Rough figures, taken from calculations and perturbed at random.

For the complex binding energy for neutral pair from neutral constituents (> 0 is attractive) for the In-Li pair (In_Ga–Li_i) in gallium(III) nitride, the approximate hybrid DFT (HSE06) value is 0.7 eV.
The approximate DFT (r2SCAN) functional places the ΔE vs. main interface site (Si site, atomic layer 5 of Si) for tellurium substituted for germanium or silicon at the interface of Ge grown on Si(110) (1.59×10¹⁴ cm⁻²) at about 0.1 eV.
The complex binding energy for Fermi level in the middle of the gap (> 0 is attractive) for Mg on Ga's site next to O on N's site in wurtzite GaN (P63mc), according to approximate hybrid DFT (HSE06), is about 1.13 eV.
Question: For the Zr-vacancy pair (ZrLa–VLa) in A-type lanthana, what is the (2-/3-) level relative to the valence band maximum in approximate hybrid DFT (HSE06)? Answer: about 4.63 eV.
Evaluating the complex binding energy for neutral pair from neutral constituents (> 0 is attractive) for Hf on In's site next to Zn on Ga's site in InGaZnO4 (P2/m, an ordered alloy) with approximate hybrid DFT (HSE06) gives 2.81 eV.
The short answer is that the approximate DFT (r2SCAN) metastable (6+/5+) level relative to the valence band maximum for N on O's site next to a vacancy of O in monoclinic ZrO2 (P21/c) (remark: N_O–v_O(+6) may not be converged) is 0.56 eV.
If you need the migration barrier for 3D diffusion for Vac_B-mediated Si_B diffusion in zinc blende boron arsenide (2- charge state), approximate DFT (r2SCAN) gives about 4.00 eV.
For reference, the approximate r²SCAN+rVV10 work of adhesion W_adh for rigid separation for monolayer antimonene on TiS2 is 0.86 J/m2.
The complex binding energy for (Ti_Hf-Vac_Hf)′′′′′′ formed from Ti_Hf′′ + Vac_Hf′′′′ (> 0 is attractive) that approximate PBE0 assigns to the Ti-vacancy pair (TiHf–VHf) in hafnia (Pca2_1) (remark: Ti_Hf–v_Hf(-6) may not be converged; Ti_Hf–v_Hf can rearrange into a lower defect; v_Hf(-4) may not be converged; v_Hf can rearrange into a lower defect) is -0.4 eV.
The valence band discontinuity (hole barrier) for a-P0.6Zr0.4O2.3 on a single-layer tungsten disulfide substrate (remark: a learned potential made the glass; this method failed its lab check), according to approximate r²SCAN with hybrid band edges, is about 3.78 eV.
The value we adopt for the approximate r²SCAN+rVV10 with HSE06 band edges VBO (bottom layer − the top layer) of a bilayer with tellurium dioxide on top of molybdenum ditelluride (remark: this method failed a lab check: barrier for holes) is about 1.18 eV.
